Estimates, from a fitted model

Columns: ML-estimated Debye characteristic temperature [kelvin]; ML-estimated bulk modulus K [GPa]
GdSbPt, 252 115
FePd2Te1.8Se0.2, 186 83
Sr2BeSi2O7, 554 115
Ca2CuTe0.2W0.8O6, 437 139
Cu0.801Ag0.089Ge2.6P2.5, 359 65
Mn7GeO12, 527 174
Mn4Zn3Si3SO12, 446 112
Ag2PdS, 167 84
Ta11Ni2Te8, 185 70
Zr0.56Ti0.44CoSb, 397 131
SmCdLi4, 223 25.5
tetragonal NdIrP4Si2 (P4/mmm), 362 111
LaCd2As2, 241 59
Cu8.0644Tb0.1646Ge1.625Sn3.146, 292 100
Sc0.51Si0.49Fe2, 474 152
PdPt2, 256 258
HfInPt, 247 163
HoZnGa, 331 79
HfAl1.3Zn1.7, 383 108
Mg4Ni7As6, 307 105
Sm2C9Ru5, 442 207
NdCu2Si2, 417 109
BaPt0.96Al0.04P, 227 94
Fe0.46Ni0.54In2S4 (Pnma), 266 58
GdMo2, 259 131
K2AgAu3, 167 49.6
Er4Ga12Pt, 316 91
NdZn4Cd2, 290 72
EuPd2Pb, 145 78
Lu2Nb6Ga2O21, 450 184
ZrSi0.316As1.264Se0.39, 328 100
Ca2CoH6, 550 56